formula; space group; case; method; formation energy E_f [eV]
C9H18N2O3S; P-1, triclinic; neutral N vacancy, under nitrogen-rich conditions; ML-r2SCAN+rVV10; 2.2
Al5Ba5Ge; P-6m2, hexagonal; neutral Ge vacancy, under germanium-rich conditions; ML-r2SCAN meta-GGA; 2.0
BiHo3S6; Ia-3, cubic; neutral S vacancy, under sulfur-rich conditions; ML-r2SCAN meta-GGA; 3.1
BaMn2O9P2; C2, monoclinic; neutral P vacancy, under phosphorus-rich conditions; ML-r2SCAN+U; 11.6
RuCrSrBaO6; R-3m, rhombohedral; neutral O vacancy, under oxygen-rich conditions; ML-r2SCAN meta-GGA; 3.7
Rh2ScTlSe6; P-31m, trigonal; neutral Tl vacancy, under thallium-rich conditions; ML-r2SCAN meta-GGA; 1.1
MgPrSrAsO6; P4_2/mmc, tetragonal; neutral O vacancy, under oxygen-rich conditions; ML-r2SCAN meta-GGA; 4.5
CaPt5P2; Immm; neutral P vacancy, P-rich; ML-r2SCAN meta-GGA; 1.6
Co4ScC2N; P63mc; neutral N vacancy, N-rich; ML-r2SCAN meta-GGA; 1.2
AgCaSe2; P4/mmm, tetragonal; neutral Ag vacancy, under silver-rich conditions; ML-r2SCAN meta-GGA; 0.7
TiCaSe3; I4/mcm, tetragonal; neutral Se vacancy, under selenium-rich conditions; ML-r2SCAN meta-GGA; 1.3
SrBiS2F; P4/nmm; neutral S vacancy, S-rich; ML-r2SCAN+rVV10; 1.8
Zr3InN2; P6_3/mmc, hexagonal; neutral N vacancy, under nitrogen-rich conditions; ML-r2SCAN meta-GGA; 3.8
LaNi2Bi3B3; Pmmn; neutral Bi vacancy, Bi-rich; ML-r2SCAN meta-GGA; 0.7
ZnAl2O4 (zinc aluminate); Imma, orthorhombic; neutral O vacancy, under oxygen-rich conditions; ML-r2SCAN+U; 6.0
MoVAlO4; Imma, orthorhombic; neutral vanadium vacancy, under vanadium-rich conditions; ML-r2SCAN+U; 2.0
Ti3La3O11; P-6m2, hexagonal; neutral O vacancy, under oxygen-rich conditions; ML-r2SCAN meta-GGA; -0.5
AgC6F5 (pentafluorophenylsilver); Cmcm, orthorhombic; neutral Ag vacancy, under silver-rich conditions; ML-r2SCAN+rVV10; 1.7
LiGeAsSe; R3m, rhombohedral; neutral Li vacancy, under lithium-rich conditions; ML-r2SCAN meta-GGA; 2.2
GaRhNiMn; F-43m, cubic; neutral Ga vacancy, under gallium-rich conditions; ML-r2SCAN meta-GGA; 2.5
TaScCd2O6; P2_1/c, monoclinic; neutral O vacancy, under oxygen-rich conditions; ML-r2SCAN meta-GGA; 5.0
AuBa4NaS4; I4/mmm, tetragonal; neutral S vacancy, under sulfur-rich conditions; ML-r2SCAN meta-GGA; 4.7
Ba6O5Pb; Cmmm, orthorhombic; neutral O vacancy, under oxygen-rich conditions; ML-r2SCAN meta-GGA; 6.0
ErIr3B2; P6/mmm; neutral Er vacancy, Er-rich; ML-r2SCAN meta-GGA; 3.8